Machine-learning estimates, not calculations

According to surrogate HSE06, a defect pair of Al-site In and a Li interstitial defect (In_Al–Li_i) in α-alumina (R-3c, rhombohedral) has a binding energy (positive if bound) for (In_Al–Li_i)[-] from In_Al[0] + Li_i[-] of 1.79 eV.

At the surrogate HSE06 level, a defect pair of a substitutional Ge dopant and a substitutional Pt dopant (GeSi–PtSi) in silicon shows a binding energy (positive if bound) for (Ge_Si–Pt_Si)[2+] from Ge_Si[0] + Pt_Si[2+] of 0.01 eV.

According to ML-predicted HSE06, a defect pair of C-site O and a Li interstitial defect (O_C–Li_i) in 4H-silicon carbide has a binding energy (positive if bound) for (O_C–Li_i)[-] from O_C[0] + Li_i[-] of 1.39 eV.

According to ML-estimated HSE06, a defect pair of Si-site Ge and a Si-on-Hf antisite defect (GeSi–SiHf) in zircon-type hafnium silicate (remark: shallow levels aren't counted) has a transition level ε(2+/+) measured down from the CBM of 6.92 eV.

At the ML-predicted HSE06 level, a defect pair of Ca-site Cd and F-site N (CdCa–NF) in fluorite calcium fluoride (remark: shallow levels aren't counted) shows a transition level ε(4+/3+) measured from the VBM of 0.24 eV.

At the surrogate HSE06 level, a defect pair of Zr-site Al and a N interstitial defect (Al_Zr–N_i) in baddeleyite (zirconia) (remark: shallow levels aren't counted) shows a transition level ε(+/0) measured from the VBM of 2.52 eV.

According to ML-predicted HSE06, W on Ga's site next to interstitial Ga in wurtzite GaN (P63mc) has a binding energy (positive if bound) for (W_Ga–Ga_i)[0] from W_Ga[0] + Ga_i[+] + e⁻ of 2.19 eV.

According to surrogate HSE06, a defect pair of O-site N and a F interstitial defect (N_O–F_i) in A-lanthanum oxide has a binding energy (positive if bound) for (N_O–F_i)[+] from N_O[2+] + F_i[-] of 1.01 eV.

At the ML-estimated HSE06 level, Mo on In's site next to W on Ga's site in CuAu-I ordered InGaAs2 (P-4m2) (an ordered alloy) (remark: shallow levels aren't counted) shows a transition level ε(2+/+) measured from the VBM of 0.31 eV.

At the ML-predicted HSE06 level, a defect pair of Hf-site Cu and Hf-site La (CuHf–LaHf) in HZO (Pc, monoclinic) (ordered alloy phase) shows a binding energy (positive if bound) for (Cu_Hf–La_Hf)[+] from Cu_Hf[+] + La_Hf[0] of 1.24 eV.

According to ML-predicted HSE06, a defect pair of Ga-site K and O-site Si (KGa–SiO) in IGZO (P2/m, monoclinic) (ordered alloy phase) has a binding energy (positive if bound) for (K_Ga–Si_O)[2+] from K_Ga[2-] + Si_O[4+] of 4.18 eV.

According to surrogate HSE06, a defect pair of O-site As and Hf-site Cu (AsO–CuHf) in baddeleyite-type hafnium oxide has a binding energy (positive if bound) for (As_O–Cu_Hf)[2+] from As_O[3+] + Cu_Hf[-] of 4.61 eV.

At the surrogate HSE06 level, a defect pair of O-site S and Si-site Y (SO–YSi) in α-quartz silica (P3221, trigonal) (remark: shallow levels aren't counted) shows a transition level ε(+/0) measured from the VBM of 2.49 eV.

According to ML-HSE06, Ca on In's site next to interstitial N in bixbyite In2O3 (Ia-3) (remark: shallow levels aren't counted) has a transition level ε(+/0) measured from the VBM of 1.84 eV.

According to ML-estimated HSE06, a defect pair of a Fe interstitial defect and a Fe interstitial defect (Fe_i–Fe_i) in carbon (Fd-3m, cubic) (remark: shallow levels aren't counted) has a transition level ε(0/-) measured from the VBM of 4.73 eV.

At the ML-predicted r2SCAN level, Zn migration by the vacancy mechanism in NiSi2 (Fm-3m) (fluorite-type, on Si's site, paired with a vacancy of Si) shows a migration barrier of 1.73 eV.